Machine-learning estimates, not calculations

Compound & Functional & Remark & Ideal work of separation [J/m²] \\
\hline
ruthenium diboride (100)/Sr3Ti2O7(001) & ML-r2SCAN+rVV10 & this method failed a lab check: work of separation & 1.02 \\
tantalum dioxide (100)/Co2MnGe(110) & ML-r2SCAN+rVV10 & - & 1.52 \\